Estimated by a model fitted to DFT

## R-3m LiRhO2(10-14) on P63/mmc InGaO3(11-20)
ML-r²SCAN+rVV10 results
work per unit area to separate the interface into two free surfaces: 1.72 J/m²

## FeCo(110) (Pm-3m) grown on Ta2Si(211) (I4/mcm)
ML-r²SCAN+rVV10 results
work per unit area to separate the interface into two free surfaces: 4.46 J/m²

## Rh(111) (Fm-3m) grown on Ta2N(0001) (P-31m)
ML-r²SCAN+rVV10 results
work per unit area to separate the interface into two free surfaces: 6.39 J/m²

## VIr3(110) (Pm-3m) grown on Rh2P(100) (Fm-3m)
ML-r²SCAN+rVV10 results
work per unit area to separate the interface into two free surfaces: 5.22 J/m²